Machine-learning estimates for real and hypothetical materials (not first-principles results)

We ran an ML model of a dielectric-dependent hybrid + spin-orbit coupling on β-Al1.5In0.25Ga0.25O3/β-Al1.25In0.5Ga0.25O3 on β-Ga2O3(010) (remark: this method failed a lab check) and found that its VBM of β-Al1.5In0.25Ga0.25O3 relative to β-Al1.25In0.5Ga0.25O3 is -0.04 eV.
We ran an ML model of a dielectric-dependent hybrid + spin-orbit coupling on NaSb0.25Nb0.75O3/Ba0.5Pb0.5Zr0.75Ti0.25O3 on a (001) CaSnO3 substrate (remark: this method failed a lab check) and found that its VBM of NaNb0.75Sb0.25O3 relative to Ba0.5Pb0.5Zr0.75Ti0.25O3 is -1.00 eV.
When β-Ga2O3/β-Al1.5Ga0.5O3 on β-Ga2O3(010) is calculated with an ML model of a dielectric-dependent hybrid + spin-orbit coupling (remark: this method failed a lab check), the VBM of β-Ga2O3 relative to β-Al1.5Ga0.5O3 is 0.13 eV.
We ran an ML model of a dielectric-dependent hybrid + spin-orbit coupling on β-AlGa0.75In0.25O3/β-Al1.5In0.25Ga0.25O3 on a (−201) β-In0.25Ga1.75O3 substrate (remark: this method failed a lab check) and found that its VBM of β-AlIn0.25Ga0.75O3 relative to β-Al1.5In0.25Ga0.25O3 is 0.14 eV.
When β-Ga2O3/β-Ga0.75Al1.25O3 on a (001) β-Al0.5In0.25Ga1.25O3 substrate is calculated with an ML model of a dielectric-dependent hybrid + spin-orbit coupling (remark: this method failed a lab check), the VBM of β-Ga2O3 relative to β-Al1.25Ga0.75O3 is 0.19 eV.
We ran an ML model of a dielectric-dependent hybrid + spin-orbit coupling on La0.5Bi0.5Al0.25Sc0.75O3/LaY0.25Al0.75O3 on a (001) LaAlO3 substrate (remark: this method failed a lab check) and found that its VBM of La0.5Bi0.5Al0.25Sc0.75O3 relative to LaAl0.75Y0.25O3 is 0.96 eV.
When LaLu0.5Al0.5O3/BiSc0.75Ga0.25O3 on a (001) Ba0.5Sr0.5TiO3 substrate is calculated with an ML model of a dielectric-dependent hybrid + spin-orbit coupling (remark: this method failed a lab check), the VBM of LaAl0.5Lu0.5O3 relative to BiGa0.25Sc0.75O3 is -0.73 eV.
We ran an ML model of a dielectric-dependent hybrid + spin-orbit coupling on β-AlGa0.75In0.25O3/β-Al0.25In0.25Ga1.5O3 on a (−201) β-Al1.5Ga0.5O3 substrate (remark: this method failed a lab check) and found that its VBM of β-AlIn0.25Ga0.75O3 relative to β-Al0.25In0.25Ga1.5O3 is -0.18 eV.
When Y0.5La0.5InO3/YScO3 on a (001) Sr0.5Pb0.5ZrO3 substrate is calculated with an ML model of a dielectric-dependent hybrid + spin-orbit coupling (remark: this method failed a lab check), the VBM of La0.5Y0.5InO3 relative to YScO3 is 0.00 eV.
When β-In0.5Al0.5GaO3/β-Ga1.75In0.25O3 on a (−201) β-Al0.75Ga1.25O3 substrate is calculated with an ML model of a dielectric-dependent hybrid + spin-orbit coupling (remark: this method failed a lab check), the VBM of β-Al0.5In0.5GaO3 relative to β-In0.25Ga1.75O3 is 0.29 eV.
When β-AlGaO3/β-Al0.75In0.5Ga0.75O3 on a (010) β-Al0.5Ga1.5O3 substrate is calculated with an ML model of a dielectric-dependent hybrid + spin-orbit coupling (remark: this method failed a lab check), the VBM of β-AlGaO3 relative to β-Al0.75In0.5Ga0.75O3 is -0.09 eV.
When β-Ga0.5Al1.5O3/β-AlGaO3 on a (001) β-Al0.5Ga1.5O3 substrate is calculated with an ML model of a dielectric-dependent hybrid + spin-orbit coupling (remark: this method failed a lab check), the VBM of β-Al1.5Ga0.5O3 relative to β-AlGaO3 is -0.17 eV.
We ran an ML model of a dielectric-dependent hybrid + spin-orbit coupling on LaLuO3/CaHfO3 on a (001) YIn0.75Lu0.25O3 substrate (remark: this method failed a lab check) and found that its VBM of LaLuO3 relative to CaHfO3 is 0.81 eV.
We ran an ML model of a dielectric-dependent hybrid + spin-orbit coupling on BaTi0.75Zr0.25O3/KNbO3 on a (001) KTaO3 substrate (remark: this method failed a lab check) and found that its VBM of BaZr0.25Ti0.75O3 relative to KNbO3 is -0.07 eV.
We ran an ML model of a dielectric-dependent hybrid + spin-orbit coupling on β-AlIn0.25Ga0.75O3/β-Al0.75In0.5Ga0.75O3 on β-AlIn0.5Ga0.5O3(−201) (remark: this method failed a lab check) and found that its VBM of β-AlIn0.25Ga0.75O3 relative to β-Al0.75In0.5Ga0.75O3 is -0.30 eV.
We ran an ML model of a dielectric-dependent hybrid + spin-orbit coupling on β-Al1.25In0.25Ga0.5O3/β-AlGa0.5In0.5O3 on a (010) β-Al0.25In0.25Ga1.5O3 substrate (remark: this method failed a lab check) and found that its VBM of β-Al1.25In0.25Ga0.5O3 relative to β-AlIn0.5Ga0.5O3 is -0.07 eV.
We ran an ML model of a dielectric-dependent hybrid + spin-orbit coupling on β-Ga1.5In0.5O3/β-Ga2O3 on a (−201) β-Al1.25Ga0.75O3 substrate (remark: this method failed a lab check) and found that its VBM of β-In0.5Ga1.5O3 relative to β-Ga2O3 is 0.37 eV.
When La0.5Bi0.5Al0.75Sc0.25O3/SrTi0.5Hf0.5O3 on a (001) LaScO3 substrate is calculated with an ML model of a dielectric-dependent hybrid + spin-orbit coupling (remark: this method failed a lab check), the VBM of La0.5Bi0.5Al0.75Sc0.25O3 relative to SrHf0.5Ti0.5O3 is 0.39 eV.
We ran an ML model of a dielectric-dependent hybrid + spin-orbit coupling on K0.5Na0.5TaO3/PbHf0.5Sn0.5O3 on Ba0.5Ca0.5Hf0.75Ge0.25O3(001) (remark: this method failed a lab check) and found that its VBM of K0.5Na0.5TaO3 relative to PbHf0.5Sn0.5O3 is -0.69 eV.
We ran an ML model of a dielectric-dependent hybrid + spin-orbit coupling on β-Al0.75In0.5Ga0.75O3/β-Al1.5In0.25Ga0.25O3 on a (010) β-Ga2O3 substrate (remark: this method failed a lab check) and found that its VBM of β-Al0.75In0.5Ga0.75O3 relative to β-Al1.5In0.25Ga0.25O3 is 0.23 eV.
We ran an ML model of a dielectric-dependent hybrid + spin-orbit coupling on LaYO3/PbTiO3 on a (001) PbHfO3 substrate (remark: this method failed a lab check) and found that its VBM of LaYO3 relative to PbTiO3 is -1.08 eV.
When NaTaO3/BiAlO3 on a (001) BaSnO3 substrate is calculated with an ML model of a dielectric-dependent hybrid + spin-orbit coupling (remark: this method failed a lab check), the VBM of NaTaO3 relative to BiAlO3 is -0.47 eV.
We ran an ML model of a dielectric-dependent hybrid + spin-orbit coupling on LaGaO3/CaSnO3 on LaAl0.5Sc0.5O3(001) (remark: this method failed a lab check) and found that its VBM of LaGaO3 relative to CaSnO3 is 0.74 eV.
We ran an ML model of a dielectric-dependent hybrid + spin-orbit coupling on Ba0.5Pb0.5ZrO3/Ca0.5Pb0.5Sn0.5Ti0.5O3 on La0.5Bi0.5InO3(001) (remark: this method failed a lab check) and found that its VBM of Ba0.5Pb0.5ZrO3 relative to Ca0.5Pb0.5Sn0.5Ti0.5O3 is -0.29 eV.
We ran an ML model of a dielectric-dependent hybrid + spin-orbit coupling on BaTi0.5Ge0.5O3/BiScO3 on KTaO3(001) (remark: this method failed a lab check) and found that its VBM of BaTi0.5Ge0.5O3 relative to BiScO3 is -0.85 eV.
We ran an ML model of a dielectric-dependent hybrid + spin-orbit coupling on LaScO3/LaSc0.5Al0.5O3 on a (001) PbSnO3 substrate (remark: this method failed a lab check) and found that its VBM of LaScO3 relative to LaAl0.5Sc0.5O3 is -0.04 eV.
When AgNbO3/Na0.5K0.5NbO3 on a (001) Ca0.5Pb0.5HfO3 substrate is calculated with an ML model of a dielectric-dependent hybrid + spin-orbit coupling (remark: this method failed a lab check), the VBM of AgNbO3 relative to K0.5Na0.5NbO3 is 0.53 eV.
We ran an ML model of a dielectric-dependent hybrid + spin-orbit coupling on PbTiO3/AgNbO3 on a (001) SrTiO3 substrate (remark: this method failed a lab check) and found that its VBM of PbTiO3 relative to AgNbO3 is 0.27 eV.
When KNbO3/K0.5Na0.5SbO3 on LaScO3(001) is calculated with an ML model of a dielectric-dependent hybrid + spin-orbit coupling (remark: this method failed a lab check), the VBM of KNbO3 relative to K0.5Na0.5SbO3 is 0.45 eV.
We ran an ML model of a dielectric-dependent hybrid + spin-orbit coupling on β-In0.5Ga1.5O3/β-Al0.75In0.25GaO3 on β-Al0.5In0.25Ga1.25O3(010) (remark: this method failed a lab check) and found that its VBM of β-In0.5Ga1.5O3 relative to β-Al0.75In0.25GaO3 is 0.02 eV.
We ran an ML model of a dielectric-dependent hybrid + spin-orbit coupling on La0.5Y0.5ScO3/CaSnO3 on SrZr0.25Sn0.75O3(001) (remark: this method failed a lab check) and found that its VBM of La0.5Y0.5ScO3 relative to CaSnO3 is 0.76 eV.
When β-Ga0.75Al1.25O3/β-In0.5Al1.5O3 on a (010) β-In0.25Ga1.75O3 substrate is calculated with an ML model of a dielectric-dependent hybrid + spin-orbit coupling (remark: this method failed a lab check), the VBM of β-Al1.25Ga0.75O3 relative to β-Al1.5In0.5O3 is 0.19 eV.